Estimated by a model fitted to DFT

ML-estimated r2SCAN+rVV10 run on Cu(111) on a LaOCl(001) substrate (remark: this method failed a lab check: work of separation) finished: work of interfacial separation = 0.44 J m-2
ML-estimated r2SCAN+rVV10 run on ScN(100) on a BaCl2(100) substrate finished: work of interfacial separation = 0.37 J m-2
ML-estimated r2SCAN+rVV10 run on ZrIr3(111) on a Rb2O(111) substrate (remark: this method failed a lab check: work of separation) finished: work of interfacial separation = 0.65 J m-2
ML-estimated r2SCAN+rVV10 run on Hf2Si(101) on a TiTe2(0001) substrate finished: work of interfacial separation = 1.42 J m-2
ML-estimated r2SCAN+rVV10 run on IrO2(101) on a BaCO3(100) substrate (remark: this method failed a lab check: work of separation) finished: work of interfacial separation = 1.23 J m-2
ML-estimated r2SCAN+rVV10 run on ThSiO4(110) on an InGaN2(100) [wurtzite (11-20)] substrate finished: work of interfacial separation = 1 J m-2
ML-estimated r2SCAN+rVV10 run on I41md TaP(001) on I41/amd Sn(101) finished: work of interfacial separation = 3.47 J m-2
ML-estimated r2SCAN+rVV10 run on Cu3Sn(100) on a TaSi2(0001) substrate finished: work of interfacial separation = 2.95 J m-2
ML-estimated r2SCAN+rVV10 run on ZrTe2(0001) on a ZnSnP2(110) substrate (remark: this method failed a lab check: work of separation) finished: work of interfacial separation = 0.25 J m-2
ML-estimated r2SCAN+rVV10 run on ZnSe2(110) on a RbTmS2(10-14) substrate finished: work of interfacial separation = 0.58 J m-2
ML-estimated r2SCAN+rVV10 run on Ba3SnO(100) on a ZrCl2(0001) substrate (remark: this method failed a lab check: work of separation) finished: work of interfacial separation = 0.63 J m-2
ML-estimated r2SCAN+rVV10 run on C2/m CuAl(001) on R-3m HgIn(10-14) finished: work of interfacial separation = 2.01 J m-2